Surrogate-model predictions

4H-SiC (P63mc), interstitial F next to interstitial N
functional: ML-HSE
remark: shallow levels aren't counted
(+/2+) charge transition level above the VBM: 0.85 eV

ZrO2 (P42/nmc), Ti migration by the interstitial mechanism, tetragonal, charge 0
functional: ML-r²SCAN
migration barrier: 1.89 eV

monoclinic hafnium dioxide (P2₁/c), iron incorporated on the hafnium sublattice neighboring interstitial cobalt (Fe_Hf–Coᵢ)
functional: ML-predicted HSE
binding energy E_b (isolated defects minus complex) for Fermi level at the host's own trapped hole's level: -0.13 eV